Nominal ML-estimated melting point of LiNi$_4$: 1140 K
This thesis concerns Sc2Sb3Ge2IO11, which has an ML-estimated total thermal conductivity of 0.0129 W/(cm K).
IIRC the ML-estimated Debye characteristic temperature of Sr$_2$ReSbO$_6$ (Fm$\bar{3}$m, #225) is around 358 K.
The room-temperature ML-estimated bandgap of K3PS3Se is 3.2 eV.